Surrogate-model predictions

Ru(0001) on LiYF4(101) (scheelite structure) / surrogate r2SCAN+rVV10 (remark: this method failed a lab check: a work of adhesion's change between two substrates) / work of separation 0.59 J/m²
Ti2C(110) on top of SnS(100) / surrogate r2SCAN+rVV10 (remark: this method failed a lab check: work of separation) / work of separation 2.55 J/m²
Nb3Pt(110) on top of CaTiO3(100) / surrogate r2SCAN+rVV10 (remark: this method failed a lab check: work of separation) / work of separation 2.7 J/m²
Ru(10-10) on top of β-Co(110) / surrogate r2SCAN+rVV10 / work of separation 4.27 J/m²
MnPS3(001) on top of YAlO3(110) / surrogate r2SCAN+rVV10 / work of separation 0.37 J/m²
BeS(111)B on top of KDyS2(0001) / surrogate r2SCAN+rVV10 / work of separation 0.38 J/m²
F-43m InSb(110) on Pmmm KAuO2(011) / surrogate r2SCAN+rVV10 / work of separation 0.56 J/m²
Pm-3n V3Sn(100) on I-42m V3S(110) / surrogate r2SCAN+rVV10 / work of separation 3.78 J/m²
Im-3m V(111) on I41/amd BaCu2O2(100) / surrogate r2SCAN+rVV10 (remark: this method failed a lab check: work of separation) / work of separation 2.67 J/m²
Hf(0001) on a V-terminated aluminium diboride-type VB2(0001) substrate / surrogate r2SCAN+rVV10 (remark: this method has passed no lab check, and failed one on pairs that react) / work of separation 4.72 J/m²
CuAu3(100) on top of CoSi2(110) / surrogate r2SCAN+rVV10 / work of separation 2.98 J/m²
Nb(110) on top of GdVO4(110) / surrogate r2SCAN+rVV10 (remark: this method failed a lab check: work of separation) / work of separation 2.03 J/m²